Within ML-r2SCAN+rVV10, Na$_{2}$TeCl$_{4}$ in I4/mmm is found to have an estimated band gap of 2.0 eV. MgO2 in P42/mnm was studied in ML-GGA-PBEsol, where its bulk modulus equals 144 GPa. Within ML-r²SCAN, a-SiO$_{2}$/(Zr,Ti)O$_{x}$/a-HfO$_{2}$ (Zr:Ti = 75:25 in the interlayer) (remark: a learned potential made the glass; this method failed a lab check; the HfO2 is largely crystalline) is found to have a threshold shift of -0.06 V. Within ML-r²SCAN, Ni in Au at 450 K is found to have a free energy of segregation to grain boundaries of -0.2 eV. Within ML-r²SCAN, a pair of Sc_Sn and Sn_Sc antisite defects in Sc$_{4}$Ru$_{3}$Sn in P4/mmm (charge: 0) is found to have an energy to exchange two nearby atoms of 0.9 eV. AgCuMnSiTe$_{4}$ in I$\bar{4}$ was studied in ML-r2SCAN and r2SCAN+rVV10, where its static dielectric constant equals 12. Within ML-r²SCAN, SrCaAgF$_{5}$ in Immm is found to have a formation energy of -3.4 eV per atom. the (010) AlVO$_{4}$ surface in P2$_{1}$ was studied in ML-r²SCAN, where its surface energy equals 0.8 J/m². Interstitial H in PrTeI in Pmmn was studied in an ML model of the study of a defect (r2SCAN+rVV10, against HSE06's band edges) (remark: further charges may be stable), where its defect's formation energy in mid-gap, under the growth that favours it equals 1.7 eV. the (0001) MgIr surface in P$\bar{6}$m2 was studied in ML-r²SCAN, where its adsorption energy of NH3 by r2SCAN equals -0.9 eV. Within ML-r2SCAN+rVV10 with HSE06 band edges, Zn(0001) on CaCO3(10−14) (calcite structure) is found to have an electron barrier of 3.5 eV. Within ML-r2SCAN+rVV10 with HSE06 band edges, monoclinic Cu$_{2}$SiS$_{3}$(010)/cubic lead selenide (110) is found to have a valence offset (film less substrate) of -0.3 eV. ZnZrMo3O12 in Pna21 was studied in ML-HSE, where its estimated band gap equals 4.9 eV. a-Ga$_{13}$Si$_{15}$As$_{5}$Se$_{67}$ was studied in ML-r2SCAN+D3 (remark: a learned potential made the glass), where its formation energy equals -0.4 eV/atom. Within ML-r2SCAN+rVV10, C$_{10}$H$_{10}$Br$_{2}$F$_{2}$O$_{3}$ in P$\bar{1}$ is found to have a hole mass of 9 m_e. Within ML-r2SCAN with hybrid band edges, the a-ScPO$_{4}$–gallium nitride interface (remark: a learned potential made the glass; this method failed a lab check) is found to have an electron barrier of 3.4 eV. ZrNb$_{5}$CoSi$_{2}$S$_{8}$ in P$\bar{3}$m1 was studied in ML-r²SCAN, where its formation energy equals -1.1 eV per atom. Ta$_{68}$Cu$_{21}$Ir$_{7}$Pt$_{4}$ metallic glass was studied in ML-r²SCAN (remark: a learned potential made the glass), where its formation energy equals 0.0 eV/atom. the (001) Cs$_{2}$WS$_{4}$ surface in Pnma (from the bulk band edges) was studied in ML-r2SCAN+rVV10, where its ionization potential equals 5.2 eV. the (111) MgFePd$_{6}$ surface in P4/mmm was studied in ML-r²SCAN, where its surface energy equals 1.7 J/m². Within ML-r²SCAN, the (30$\bar{3}$2) Tl$_{2}$TeO$_{6}$ surface in P321 is found to have an adsorption energy of F by r2SCAN of 1.0 eV. Within ML-r²SCAN, a pair of Be_Ge and Ge_Be antisite defects in chalcopyrite BeGeAs$_{2}$ (charge: 0) is found to have an energy to exchange two nearby atoms of 0.9 eV. Within ML-r²SCAN, the (11$\bar{2}$) CaLaC$_{4}$ surface in C2/m is found to have a work function of 2.4 eV. Within ML-r²SCAN, Ca$_{4}$Ru in Ibam is found to have a plasma frequency of 2.6 eV. Within ML-r²SCAN, KIn3Cr2O8(OH)6 in R-3m (remark: without LO-TO splitting) is found to have a highest zone-center phonon frequency of 3632 cm⁻¹. Within ML-r²SCAN, the (112) ZrScIr surface in Imma is found to have a work function of 3.6 eV. Within ML-r²SCAN, Bi solute in W at 550 K is found to have a free energy of segregation to grain boundaries of -2.3 eV. Li$_{2}$BiSbSe$_{4}$ in P2/m was studied in ML-r²SCAN, where its mean electron effective mass equals 0.22 electron masses. Li$_{2}$PdSi in F$\bar{4}$3m was studied in ML-PBEsol + SOC, where its resistivity at 300 K equals 11 μΩ cm. the junction between In$_{0.5}$Ga$_{0.5}$As$_{0.9375}$Sb$_{0.0625}$ and Al$_{0.25}$Ga$_{0.75}$As$_{0.3125}$Sb$_{0.6875}$, strained to GaAs$_{0.125}$P$_{0.875}$ (001) was studied in ML-HSE06 + SOC (remark: this method failed a lab check), where its electron barrier from the first layer into the second equals 0.3 eV. UVO$_{5}$ in C2/c was studied in ML-HSE, where its estimated band gap equals 2.8 eV. Cd$_{3}$In$_{2}$Cl$_{8}$ in C2/m was studied in ML-r2SCAN+rVV10, where its bulk modulus equals 19 GPa.